# Surrogate-model predictions for materials that may not exist (not simulated directly)

Calculations on Ge16Ta9WZn10 in P222 with ML-r2SCAN yield a G of 88 GPa. Calculations on CaIn2P4Si in I-4 with ML-r²SCAN+rVV10 yield a G of 16.7 GPa. Calculations on Ca4CuZrN2 in Amm2 with ML-r2SCAN yield a G of 29.3 GPa. Calculations on Cu3In in P63/mmc with ML-r²SCAN+rVV10 yield a G of 39.4 GPa. Calculations on AgAlLaY in P4mm with ML-r2SCAN yield a G of 27.2 GPa. With ML-r²SCAN+U, we obtain for Mg2Si2VO8 in C2/c a G of 73 GPa. With ML-r²SCAN+rVV10, we obtain for NiSeSn in C2/m a G of 33.5 GPa. With ML-PBEsol, we obtain for AcCo2Si2 in P21/c a G of 54 GPa.